1. ordered SrTe0.5Se0.5 (space group Pbcn): ML-r2SCAN+rVV10 bulk elastic modulus 39 GPa
2. V4SiB (space group P4/mcc): ML-r2SCAN meta-GGA estimated band gap 0.0 eV
3. Pr2Fe5B4 (space group C2/m), (001) surface: an ML model of the study of adsorption in HSE06 (starting from r2SCAN's structures) energy of sulfur adsorption with the Heyd–Scuseria–Ernzerhof (HSE06) functional -3.1 eV
4. BaO2(001) [I4/mmm]/HfO2(001) [P42/nmc]: ML-r2SCAN+rVV10 with HSE06 band edges valence-band offset (BaO2 minus HfO2) 2.2 eV
5. AlGe3 (space group P63/mmc): ML-DFT (PBEsol) ρ(300 K) 16 uOhm cm
6. Ga4TcGeO10 (space group P-1): ML-r2SCAN+U and HSE06 static k value 14
7. Ca5MgAl2Cr2SnN11 (space group Cc): ML-r2SCAN meta-GGA elastic shear modulus 53 GPa
8. C4H2KN5O6 (space group P21/c), V_C, in the growth that favours it most: ML-r2SCAN with HSE06 band edges (remark: further charges may be stable) defect formation enthalpy with the Fermi energy at midgap 1.0 eV
9. amorphous Si84Al11Ba5 oxide: ML-r2SCAN meta-GGA (remark: a learned potential made the glass) zero-frequency dielectric constant 4.7
10. K2LaInO4 (space group R-3): ML-GW (G₀W₀@r2SCAN) estimated band gap 4.7 eV
11. Na2AuAs (space group Cmcm), As_i, in the growth that favours it most: ML-r2SCAN+rVV10 with HSE06 band edges (remark: further charges may be stable) defect formation enthalpy with the Fermi energy at midgap 1.8 eV
12. Ca2NiSbO6 (space group P-1), at 300 K: ML-r2SCAN+U isotopically pure κ_ph 5 W m-1 K-1
13. R-3m RbTmO2(0001) on P63/mmc MnTe(10-10): ML-r2SCAN+rVV10 with HSE06 band edges (remark: 4f levels left out) valence-band offset (RbTmO2 minus MnTe) 0.3 eV
14. amorphous Al45Si29B26 oxynitride with 50% N: ML-r2SCAN+rVV10 (remark: a learned potential made the glass) formation energy -2.0 eV atom⁻¹
15. Fe5Pd2 (space group R-3m): ML-r2SCAN meta-GGA estimated band gap 0.0 eV
16. LiAsSeS (10-2) surface (space group Pm), from the bulk band edges: ML-HSE06 hybrid DFT VBM depth below vacuum 5.2 eV
17. BaZrO3/Sr0.5Pb0.5HfO3 on La0.5Bi0.5InO3(001): an ML model of a dielectric-dependent hybrid with spin–orbit coupling (remark: this method failed a lab check) conduction-band offset (Sr0.5Pb0.5HfO3 minus BaZrO3) 0.1 eV
18. Pb2ZrTiO6(110) [I4mm] [perovskite (100)] on an YNbO4(010) [C2/c] substrate: ML-r2SCAN+rVV10 (remark: this method failed a lab check) ideal work of separation 1.4 J/m²
19. β-In0.25Ga1.75O3/β-Al1.5Ga0.5O3 on β-Al0.75In0.5Ga0.75O3(010): an ML model of a dielectric-dependent hybrid with spin–orbit coupling (remark: this method failed a lab check) conduction-band offset (β-Al1.5Ga0.5O3 minus β-In0.25Ga1.75O3) 1.6 eV
20. PtTe–monolayer MoSi2N4 interface: ML-r2SCAN+rVV10 work of separation without relaxation 0.3 J/m²
21. GaAs1−xSbx (x = 0.5)/Al0.0625Ga0.9375As0.4375Sb0.5625 heterostructure grown on In0.8125Al0.1875As(001): ML-HSE06 with spin–orbit coupling (remark: this method failed a lab check) valence-band offset (GaAs0.5Sb0.5 minus Al0.0625Ga0.9375As0.4375Sb0.5625) 0.0 eV
22. Pb2InIrO6 (space group P42/m), (310) surface, from the bulk band edges: ML-r2SCAN meta-GGA VBM depth below vacuum 5.1 eV
23. Ca3Ag4In4 (0001) surface (space group P63/mmc): ML-r2SCAN meta-GGA work function φ 3.2 eV
24. Mg5Te4O (space group P3m1): ML-r2SCAN+rVV10 (remark: without LO-TO splitting) highest optical phonon frequency at Γ 489 cm⁻¹
25. amorphous In0.65Zn0.24Sn0.11O1.435: ML-r2SCAN meta-GGA (remark: a learned potential made the glass) zero-frequency dielectric constant 16
26. I4/mmm In(110) on R3m InGaZnO4(11-20): ML-r2SCAN+rVV10 (remark: this method failed a lab check) ideal work of separation 1.1 J/m²
27. Mg4SbAs3O14 (space group R3c): ML-r2SCAN, with HSE06's ε∞ static k value 8
28. SrHfO3(001) [Pnma]/Si(100) [Fd-3m]: ML-r2SCAN+rVV10 with HSE06 band edges valence-band offset (SrHfO3 minus Si) -4.1 eV
29. NiPt/ZrO2 gate stack: ML-r2SCAN meta-GGA (remark: a learned potential made the glass) ideal work of separation with unrelaxed surfaces 1.8 J/m²
30. La6In3Si2Bi3B2Pt2 (space group Immm): ML-r2SCAN meta-GGA bulk elastic modulus 67 GPa
31. Mo3Si/AlGaN2(000-1) Schottky contact: ML-r2SCAN with HSE06 band edges (remark: this method failed a lab check) electron Schottky barrier 1.5 eV
32. AuInSe2 (space group I-42m), neutral In vacancy, In-rich: ML-r2SCAN meta-GGA formation energy 3.9 eV